Machine-learning estimates, not calculations

monoclinic zirconia, defect pair of a Ge substitutional on Zr and a P substitutional on O by estimated HSE06 (remark: shallow levels aren't counted) → (-1/-3) defect level above the top of the valence band 4.42 eV
hexagonal La2O3 (P-3m1), Cu on La's site next to Zr on La's site by ML-predicted HSE06 → E_bind for Cu_La[0] + Zr_La[+1] ⇌ (Cu_La-Zr_La)[+1] (positive = bound) 0.5 eV
quartz (silica) (P3_221), defect pair of a Cd substitutional on Si and a P substitutional on Si by estimated HSE06 → E_bind for neutral defects (positive = bound) 6.36 eV
silicon carbide (F-43m), vacancy-assisted diffusion of substitutional As on C sites, 3C, q = +1 by ML-estimated HSE06 → migration barrier 5.85 eV
zinc-blende ZnS (F-43m), Ag on Zn's site next to Ba on Zn's site by ML-estimated HSE06 → E_bind for p-type limit, EF = Ev (positive = bound) 0.22 eV
hafnium oxide (P2_1/c), Cr diffusing interstitially, monoclinic, q = +2 by surrogate r²SCAN → migration barrier 3.02 eV
antiferrodistortive strontium titanate, defect pair of a N substitutional on O and a Sc substitutional on Sr by estimated HSE06 → E_bind for N_O[+3] + Sc_Sr[+1] ⇌ (N_O-Sc_Sr)[+4] (positive = bound) 0.44 eV
rutile TiO2 (P42/mnm), Ti on O's site next to Zr on Ti's site by surrogate HSE06 → E_bind for EF = Ev + Eg/2 (positive = bound) 0.19 eV
zinc-blende cadmium telluride (F-43m), defect pair of an As substitutional on Te and the Cl interstitial by ML-estimated HSE06 → E_bind for neutral defects (positive = bound) 1.21 eV
rutile GeO2 (P42/mnm), Ag on Ge's site next to Si on Ge's site by surrogate HSE06 → E_bind for Ag_Ge[0] + Si_Ge[0] ⇌ (Ag_Ge-Si_Ge)[0] (positive = bound) 0.38 eV
HZO (Pc), defect pair of a Fe substitutional on Zr and the N interstitial, an ordered alloy by ML-estimated HSE06 (remark: shallow levels aren't counted) → (-1/-2) defect level above the top of the valence band 3.04 eV
zinc-blende AlAs (F-43m), Si on Al's site next to interstitial Co by ML-predicted HSE06 (remark: shallow levels aren't counted) → (+2/+1) defect level above the top of the valence band 1.49 eV
zinc-blende SiGe (F-43m), Ag on Si's site next to C on Si's site, an ordered alloy by ML-predicted HSE06 (remark: shallow levels aren't counted) → (0/-1) defect level above the top of the valence band 0.4 eV
monoclinic gallium oxide, defect pair of a Mg substitutional on Ga and the C interstitial by ML-HSE06 → E_bind for Mg_Ga[-1] + C_i[0] ⇌ (Mg_Ga-C_i)[-1] (positive = bound) 0.31 eV
2H-tungsten disulfide (P6_3/mmc), defect pair of a Cl substitutional on S and a Ga substitutional on W by ML-HSE06 → E_bind for neutral defects (positive = bound) 2.11 eV
WSe2 (P63/mmc), Pt migration by the interstitial mechanism, bulk 2H, charge 0 by estimated r²SCAN → migration barrier 1.05 eV
c-silicon, defect pair of the N interstitial and the Na interstitial by estimated HSE06 → E_bind for EF = Ev + Eg/2 (positive = bound) 0.91 eV
wurtzite zinc oxide, defect pair of a Ge substitutional on Zn and interstitial Zn by estimated HSE06 (remark: shallow levels aren't counted) → (+4/+2) defect level above the top of the valence band 1.16 eV
θ-Al2O3 (C2/m), Te on O's site next to interstitial F by ML-estimated HSE06 → E_bind for n-type limit, EF = Ec (positive = bound) 0.62 eV
IGZO (P2/m), defect pair of a Mg substitutional on Zn and the H interstitial, an ordered alloy by ML-estimated HSE06 → E_bind for p-type limit, EF = Ev (positive = bound) 0.03 eV
yttrium oxide (Ia-3), Ge diffusing interstitially, bixbyite, q = +2 by surrogate HSE06 → migration barrier 1.56 eV
zinc-blende GaAs (F-43m), Mg on Ga's site next to W on Ga's site by surrogate HSE06 → E_bind for n-type limit, EF = Ec (positive = bound) 0.04 eV
CuAu-type As2GaIn, defect pair of a Be substitutional on Ga and a Zn substitutional on Ga, an ordered alloy by ML-estimated HSE06 → E_bind for n-type limit, EF = Ec (positive = bound) -0.29 eV
magnesium oxide (Fm-3m), Cl diffusing interstitially, rock-salt, q = -1 by surrogate r²SCAN → migration barrier 1.44 eV
wurtzite gallium nitride (P6_3mc), defect pair of a C substitutional on N and a W substitutional on Ga by estimated HSE06 → E_bind for C_N[-1] + W_Ga[+3] ⇌ (C_N-W_Ga)[+2] (positive = bound) 2.31 eV
cubic indium oxide, defect pair of a Mo substitutional on In and the N interstitial by surrogate HSE06 → E_bind for Mo_In[+2] + N_i[0] ⇌ (Mo_In-N_i)[+2] (positive = bound) 1.64 eV
ZnTe (F-43m), Cr migration by the interstitial mechanism, zinc-blende, charge +1 by ML-predicted r²SCAN → migration barrier 0.51 eV
zircon-type ZrSiO4, defect pair of a La substitutional on Si and a W substitutional on Zr by surrogate HSE06 → E_bind for La_Si[-1] + W_Zr[0] ⇌ (La_Si-W_Zr)[-1] (positive = bound) 0.46 eV
boron nitride (F-43m), defect pair of a La substitutional on B and a Mg substitutional on B by estimated HSE06 → E_bind for La_B[+2] + Mg_B[0] ⇌ (La_B-Mg_B)[+2] (positive = bound) 1.56 eV
YAG (Ia-3d), vacancy-assisted diffusion of substitutional C on O sites, garnet, q = -2 by ML-predicted r²SCAN → migration barrier 3.6 eV
α-tin monoxide (P4/nmm), defect pair of a F substitutional on O and a P substitutional on Sn by surrogate HSE06 → E_bind for F_O[+1] + P_Sn[-1] ⇌ (F_O-P_Sn)[0] (positive = bound) 0.55 eV
rhombohedral LaAlO3 (R-3c), Li on La's site next to S on O's site by estimated HSE06 (remark: shallow levels aren't counted) → (+6/+4) defect level above the top of the valence band 0.31 eV